Estimates, from a fitted model

Table. ML-estimated thermal conductivity [W/(m K)].
Cs6BP3 = 0.57
Er₂Gd₂Lu₂Si₆O₂₁ = 3.26
CdSnSe₂ = 0.87
Y₂SiS₅ = 1.96
Ba3In2Si3O12 = 2.80
Se₀.₉₈S₀.₀₂ = 1.22
HfS8Ti3 = 3.69
Rb₂ZrTeO₆ = 5.4
HoSb₂Li₃ = 2.31
YTa9Pb3S10 = 3.28
Tl3AsO3 = 0.77
SrMg₂Ge₂ = 6.3
Sm₃AgSnO₇ = 1.45
KCaBi (P4/nmm, tetragonal) = 1.77
K₄YMo₂AsO₁₂ = 1.63
Eu(BiO₂)₂ = 1.56
Zr₃Fe₄Bi₄ = 7.7
Ge5Se6 (R-3m) = 5.4
CaAl₂GeSe₆ = 0.89
La₃Lu₃Be₂Ge₆O₂₃ = 2.45
Fe₁.₉₆V₀.₀₄O₃ = 9.4
Rb₆AlGaAs₄ = 0.74
BeSiP₂ = 65
BaAl₂GeSe₆ = 0.69